According to ML-r2SCAN with HSE06's shift, amorphous Ge40Sb13Se47 (remark: a learned potential made the glass; this method failed a lab check) has an estimated Tauc optical gap of 0.74 eV.

At the ML-DFT (r2SCAN) level, amorphous Sn46In40Mg14 oxide (remark: a learned potential made the glass) shows a zero-frequency dielectric constant of 14.9.

At the ML-DFT (r2SCAN) level, rhombohedral Ba₁₂Sr₂MgI₃₀ (space group R-3) shows a bulk elastic modulus of 16.4 GPa.

According to ML-DFT (r2SCAN), amorphous 72.6In₂O₃·23SnO₂·4.4Ga₂O₃ (remark: a learned potential made the glass) has a zero-frequency dielectric constant of 15.9.

At the ML-r2SCAN+U level, the (0001) surface plane of rhombohedral Ca₄CoO₆ (space group R-3c) shows an E_surf of 1.30 J/m².

At the ML-DFT (r2SCAN) level, trigonal HfZr₃In₂C₂ (space group P3m1) shows a shear modulus of 92 GPa.

At the ML-DFT (r2SCAN) level, the W–Pb antisite pair in triclinic Ti₃SnPb₂W₆ (space group P1) (charge: 0) shows a swap energy ΔE_swap for two nearby atoms of 1.93 eV.

At the ML-DFT (r2SCAN) level, rhombohedral Eu₅Ag₂Cd (space group R-3m) shows a formation energy of -0.21 eV/atom.